Learned estimates of DFT results

ML-r²SCAN predicts that the (10-11) surface of CePt2 (P63/mmc) has a work function of 3.30 eV.